Estimates from a network trained on simulations for materials that may not exist (not simulated directly)

Within ML-r²SCAN+rVV10 with HSE06 band edges, Al(001) on CaSnO3(001) (orthorhombic perovskite structure) is found to have an electron barrier of 0.12 eV.
Ga(010) on Al2O3(01−12) (corundum structure) was studied in ML-r²SCAN+rVV10 with HSE06 band edges, where its electron barrier equals 3.86 eV.
the Fe(110)/BeO(11−20) interface was studied in ML-r²SCAN+rVV10 with HSE06 band edges, where its electron barrier equals 4.96 eV.
Within ML-r²SCAN+rVV10 with HSE06 band edges, the CuZn(110)/brookite-structured TiO2(001) interface is found to have an electron barrier of 0.49 eV.
Within ML-r²SCAN+rVV10 with HSE06 band edges, W(110) on BaO(110) (rock salt structure) is found to have an electron barrier of -0.02 eV.
Within ML-r²SCAN+rVV10 with HSE06 band edges, the Fe(110)/ZnTiO3(10−14) interface is found to have an electron barrier of 1.26 eV.
Within ML-r²SCAN+rVV10 with HSE06 band edges, the CuPd(110)/LiTaO3(10−10) interface is found to have an electron barrier of 1.85 eV.
Within ML-r²SCAN+rVV10 with HSE06 band edges, the Au(001)/ZnF2(110) interface is found to have an electron barrier of 1.44 eV.
the CuAu(101)/ThO2(110) interface was studied in ML-r²SCAN+rVV10 with HSE06 band edges, where its electron barrier equals 3.58 eV.
Within ML-r²SCAN+rVV10 with HSE06 band edges, Cu3Au(111) on BaF2(111) (fluorite structure) is found to have an electron barrier of 3.69 eV.
Within ML-r²SCAN+rVV10 with HSE06 band edges, Zn(0001) on NaF(001) (rock salt structure) is found to have an electron barrier of 3.72 eV.
the Pb(111)/quartz-structured SiO2(0001) interface was studied in ML-r²SCAN+rVV10 with HSE06 band edges, where its electron barrier equals 1.85 eV.
Within ML-r²SCAN+rVV10 with HSE06 band edges, the Sb(0001)/YF3(111) interface is found to have an electron barrier of 4.49 eV.
Within ML-r²SCAN+rVV10 with HSE06 band edges, Co(0001) on ZnAl2O4(001) (spinel structure) is found to have an electron barrier of 2.65 eV.
Within ML-r²SCAN+rVV10 with HSE06 band edges, K(110) on HfO2(−111) (baddeleyite structure) is found to have an electron barrier of 0.71 eV.
Au(001) on CaO(001) (rock salt structure) was studied in ML-r²SCAN+rVV10 with HSE06 band edges, where its electron barrier equals 3.43 eV.
Within ML-r²SCAN+rVV10 with HSE06 band edges, the Mo(110)/B2O3(01−11) interface is found to have an electron barrier of 3.25 eV.
Within ML-r²SCAN+rVV10 with HSE06 band edges, Ir(111) on LiNbO3(11−20) (lithium niobate structure) is found to have an electron barrier of 1.45 eV.
the La(001)/KBr(001) interface was studied in ML-r²SCAN+rVV10 with HSE06 band edges, where its electron barrier equals 0.86 eV.
Within ML-r²SCAN+rVV10 with HSE06 band edges, the V(110)/β-gallia-structured Ga2O3(010) interface is found to have an electron barrier of 0.40 eV.
Pd(111) on MgO(001) (rock salt structure) was studied in ML-r²SCAN+rVV10 with HSE06 band edges, where its electron barrier equals 4.13 eV.
the Tl(0001)/NaCl(001) interface was studied in ML-r²SCAN+rVV10 with HSE06 band edges, where its electron barrier equals 2.48 eV.
the Pb(001)/ZnO(11−20) interface was studied in ML-r²SCAN+rVV10 with HSE06 band edges, where its electron barrier equals -0.06 eV.
Within ML-r²SCAN+rVV10 with HSE06 band edges, Zn(0001) on MgSiN2(100) (β-NaFeO2 structure) is found to have an electron barrier of 3.12 eV.
Within ML-r²SCAN+rVV10 with HSE06 band edges, CuAu(101) on PbWO4(001) (scheelite structure) is found to have an electron barrier of 1.54 eV.
W(110) on MgSiN2(100) (β-NaFeO2 structure) was studied in ML-r²SCAN+rVV10 with HSE06 band edges, where its electron barrier equals 2.79 eV.
the CuAu(101)/Y2SiO5(001) interface was studied in ML-r²SCAN+rVV10 with HSE06 band edges, where its electron barrier equals 3.71 eV.
Within ML-r²SCAN+rVV10 with HSE06 band edges, the Pt(111)/LaAlO3(11−20) interface is found to have an electron barrier of 2.35 eV.
Within ML-r²SCAN+rVV10 with HSE06 band edges, the Sn(100)/YF3(111) interface is found to have an electron barrier of 4.22 eV.
Within ML-r²SCAN+rVV10 with HSE06 band edges, the Pt3Sn(111)/YAlO3(100) interface is found to have an electron barrier of 3.87 eV.
the Li(110)/LaScO3(001) interface was studied in ML-r²SCAN+rVV10 with HSE06 band edges, where its electron barrier equals 1.29 eV.
Ag(001) on SnO2(110) (rutile structure) was studied in ML-r²SCAN+rVV10 with HSE06 band edges, where its electron barrier equals -0.30 eV.